Estimates from a network trained on simulations for known or invented materials (not first-principles results):

C6H9BrINO in No. 14
functional: ML-r2SCAN+rVV10
spacing of the two lowest CBs: 0.00 eV

CsVF6 in No. 166
functional: ML-r2SCAN meta-GGA
spacing of the two lowest CBs: 0.00 eV

CaAsSe3 in No. 14
functional: ML-r2SCAN+rVV10
spacing of the two lowest CBs: 0.01 eV

CsLiZn2H6 in No. 19
functional: ML-r2SCAN meta-GGA
spacing of the two lowest CBs: 0.11 eV

Sr7Np7GaSbPt7O45 in No. 194
functional: ML-r2SCAN meta-GGA
spacing of the two lowest CBs: 0.01 eV

LiCu(PO4)2 in No. 2
functional: ML-r2SCAN meta-GGA
spacing of the two lowest CBs: 0.32 eV

AlZrTaO6 in P-31c
functional: ML-r2SCAN meta-GGA
spacing of the two lowest CBs: 0.07 eV

Ta2O3(SeO3)2 in No. 14
functional: ML-r2SCAN meta-GGA
spacing of the two lowest CBs: 0.02 eV